Surrogate-model predictions for known or invented materials:

ordered SrSi$_{0.4}$Sn$_{0.6}$O$_{3}$ [Pm$\bar{3}$m], (110) surface / ML-r²SCAN / tensile surface stress averaged over directions: -0.3 N/m